# Neural-network predictions for possibly hypothetical materials

Compound, Space group, Method, Hole mass [mₑ]
AlSn₃Bi₄P₃S₆, P2₁, ML-r2SCAN+rVV10, 0.61
PtSiAs, Pbca, ML-r2SCAN, 0.272
Ba4Hf2ScFeS11, P-1, ML-r2SCAN+rVV10, 1.61
zinc tungsten nickel oxide ZnWNiO₄, C2/m, ML-r2SCAN+U, 3.2